Rough figures, taken from calculations and perturbed at random

Within approximate HSE06, the F–S complex (Fᵢ–S_O) in monoclinic hafnia (remark: S_O–F_i can rearrange into a lower defect; the host may rearrange around F_i(0); F_i can rearrange into a lower defect) is found to have a binding energy (positive if they attract) (S_O(+2) + F_i(0) → S_O–F_i(+2)) of 2.42 eV.